# Output of a DFT surrogate for possibly hypothetical materials

We ran ML-DD-RSH-CAM on a scandium-for-silicon substitution (Sc_Si) in Be2Si2AsP3 (C2, no. 5) (remark: further charges may be stable) and found that its transition level ε(-1/0) measured from the VBM is 0.21 eV.
When RbLuMgS3 (Cmcm, no. 63) is calculated with ML-HSE, the estimated energy gap is 3.92 eV.
When VIr3 on ZnO(10-10) is calculated with ML-r²SCAN, the interfacial energy is 2.10 J/m2.
When Pt3Sn(111) on Bi2O3(010) (bismite structure) is calculated with ML-r2SCAN+rVV10 with HSE06 band edges, the electron Schottky barrier is 1.60 eV.
When Co3In4Ga3 (P63/mmc, no. 194) is calculated with ML-GGA-PBEsol, the shear modulus G is 45.6 GPa.
We ran ML-r2SCAN+rVV10 on Ba2SiSe3S (P21/m, no. 11) and found that its formation enthalpy is -1.77 eV atom⁻¹.
We ran ML-r²SCAN on GdInO3 (R-3, no. 148) and found that its optical dielectric constant calculated with r2SCAN is 4.23.
When LiCaBr5 (Pmmn, no. 59) is calculated with ML-HSE, the estimated energy gap is 1.97 eV.